Output of a DFT surrogate for known or invented materials (not first-principles results).

[ML-r2SCAN+rVV10] Hf2B(11-20) surface (P-3m1, trigonal): E_vac − EF = 3.55 eV
[ML-RPBE] MnPdSi(210) surface (Pnma, orthorhombic): RPBE-calculated hydrogen adsorption energy ΔE_H* = -0.24 eV
[ML-r2SCAN+rVV10 with HSE06 band edges] rock-salt MgO (100) on rhombohedral LiCoO2 (0001), fit 2: VBM of MgO relative to LiCoO2 = -0.96 eV
[ML-DFT (r2SCAN)] La2NbAgGa (I-4, tetragonal): ΔHf = -0.20 eV atom⁻¹
[ML-DFT (r2SCAN)] Pd3N2(107) surface (I4/mmm, tetragonal): E_vac − EF = 4.95 eV
[ML-DFT (r2SCAN)] Re3Al/a-ZrO2 gate stack (remark: a learned potential made the glass): unrelaxed W_sep = 2.69 J/m^2
[ML-DFT (r2SCAN)] CsTa5Nb5GaSi7 (Pbam, orthorhombic): bulk modulus K = 78 GPa
[ML-DFT (r2SCAN)] CaYbZnSi3(11-1) surface (P1, triclinic): specific surface energy = 0.96 J/m^2
[ML-hybrid DFT (HSE06)] Ge3O4 (Pbam), (010) surface, from the bulk band edges: ionization potential = 5.63 eV
[ML-DFT (r2SCAN)] amorphous MgO-SiO2-TiO2 (molar ratio 53:31:16) (remark: a learned potential made the glass): ΔE_form = -2.97 eV atom⁻¹
[ML-r2SCAN+rVV10 with HSE06 band edges] PtTe–monolayer HfS2 interface (remark: this method failed a lab check): Schottky barrier Φn = 0.28 eV
[ML-DFT (r2SCAN)] amorphous SiO2/HfO2 with an oxide layer of 50% Lu and 50% Yb (remark: a learned potential made the glass; this method failed a lab check; the HfO2 is largely crystalline): Vt shift = -0.262 V
[ML-hybrid DFT (HSE06)] Zn7BeTeSe7 (P3m1, trigonal): electronic dielectric constant = 6.12
[ML-r2SCAN+rVV10] AgCuZrSe3 (Cmcm), (021) surface: ionization potential = 5.27 eV
[ML-hybrid DFT (HSE06)] Rb2MgNp2S6(100) surface (C2/m, monoclinic), from the bulk band edges: ionization potential = 3.98 eV
[ML-r2SCAN+rVV10] amorphous SnO2-Ga2O3-GeO2 (molar ratio 77.3:10.5:12.2) (remark: a learned potential made the glass): volumetric mass density = 6.18 g/cm3
[ML-DFT (r2SCAN)] amorphous Ti53N47 (remark: a learned potential made the glass): volumetric mass density = 4.65 g/cm3
[ML-r2SCAN+rVV10] Nb(110) on Mo-ended MoB2(0001) (rhombohedral MoB2 structure) (remark: this method failed a lab check): work of interfacial separation per unit area = 5.12 J/m^2
[ML-r2SCAN+rVV10] c-BN (100)/cubic YN (100) interface (remark: this method failed a lab check): interface separation energy = 2.34 J/m^2
[ML-DFT (r2SCAN)] K4SnSe4 (Pnma, orthorhombic): electron effective mass = 0.40 m0
[ML-r2SCAN+rVV10] La3FeBi (Pm-3m): ωp = 3.96 eV
[ML-DFT (r2SCAN)] MgHf2Pt2 (R-3m, rhombohedral): predicted bandgap = 0.00 eV
[an ML model of a learned potential] amorphous As63Al37 oxynitride with 33% N: volumetric mass density = 3.81 g/cm3
[ML-DFT (r2SCAN)] BaRh3P2(20-1) surface (C2/m, monoclinic): specific surface energy = 1.00 J/m^2